Rough figures, taken from calculations and perturbed at random.

The approximate r2SCAN result for the Em (3D) of Sb migration by the vacancy mechanism in SiC (F-43m, 3C, on Si's site, paired with a vacancy of Si, charge 0, unpaired electrons: 1) is about 4.16 eV.
Our approximate r2SCAN estimate of the migration barrier Em in the [0 0 1] direction for F migration by the interstitial mechanism in GeO2 (P42/mnm, rutile, charge -1) is 0.20 eV.
The approximate r2SCAN data give the migration barrier Em in the [1 -1 -1] direction for Cu migration by the interstitial mechanism in Y3Al5O12 (Ia-3d, garnet, charge +2, unpaired electrons: 1) as about 0.77 eV.
Method: approximate HSE06; property: Em (3D); structure: As migration by the interstitial mechanism in GaP (F-43m, zinc-blende, charge -1); value: 1.2 eV.
Evaluating the Em in the (1 0 0) plane for Al hopping between interstitial positions in HfO2 (P2_1/c, #14, monoclinic, +3 charge state) with approximate r2SCAN gives about 2.39 eV.
The approximate r2SCAN value of the Em in the (0 0 1) plane for Ga-vacancy-assisted migration of Ga-site Zn in GaN (P6_3mc, #186, wurtzite, -4 charge state) (remark: The guest and the vacancy have formal charges of one sign, so they may repel, and be kept together only by the definition) is 2.63 eV.
For H migration by the interstitial mechanism in ZnS (F-43m, zinc-blende, charge +1), the Em (3D) at the approximate HSE06 level of theory is about 0.76 eV.
Property: Em (3D); system: Co migration by the interstitial mechanism in AlAs (F-43m, zinc-blende, charge +1, unpaired electrons: 2); approximate HSE06 value: about 1.1 eV.
The value we adopt for the approximate HSE06 Em in the (0 0 1) plane of Au migration by the interstitial mechanism in MoS2 (P63/mmc, bulk 2H, charge +1) (remark: r2SCAN's barrier changed by -0.11 eV from the smaller supercell to the larger, so it may not be converged in the cell's size) is about 0.6 eV.
The Em (3D) obtained with approximate HSE06 for As-vacancy-assisted migration of As-site Se in AlAs (F-43m, #216, zinc-blende, -2 charge state) is about 2.71 eV.
Within the approximate r2SCAN approximation, the Em (3D) for Y-vacancy-assisted migration of Y-site Hf in Y2O3 (Ia-3, #206, bixbyite, -2 charge state) takes the value about 3.34 eV.
With approximate r2SCAN, the migration barrier Em in the [0 0 1] direction for O-vacancy-assisted migration of O-site N in HfO2 (Pca2_1, #29, polar orthorhombic, -1 charge state) (remark: The program warned of excitonic_instability at the lowest form or on the highest hop, so an electronic state may not be the lowest; At the highest saddle the closed shell isn't the lowest electronic state; If the spin changes on the way, to 2 unpaired electrons, the barrier in HSE06 could be as low as 3.03 eV) is about 2.32 eV.
For reference, the approximate r2SCAN migration barrier Em in the [0 0 1] direction for Zr-vacancy-assisted migration of Zr-site In in ZrO2 (P2_1/c, #14, monoclinic, -5 charge state) (remark: The guest and the vacancy have formal charges of one sign, so they may repel, and be kept together only by the definition) is 2.19 eV.
Method: approximate HSE06; property: migration barrier Em in the [0 0 1] direction; structure: Ge hopping between interstitial positions in SnO2 (P4_2/mnm, #136, rutile, +4 charge state); value: about 0.33 eV.
We consider Cr hopping between interstitial positions in GeO2 (P3_121, #152, α-quartz, +2 charge state, unpaired electrons: 4), for which the approximate HSE06 migration barrier Em in the [0 0 1] direction is about 0.52 eV.
Approximate r2SCAN puts the Em in the (0 0 1) plane for O-vacancy-assisted migration of O-site N in BeO (P6_3mc, #186, wurtzite, -1 charge state) (remark: At the highest saddle the closed shell isn't the lowest electronic state) at 5.4 eV.
Property: Em (3D); system: Al migration by the vacancy mechanism in BAs (F-43m, zinc-blende, on B's site, paired with a vacancy of B, charge -3) (remark: The r2SCAN search in 216 sites also met a path whose top is at only about 3.4 eV); approximate HSE06 value: about 3.5 eV.
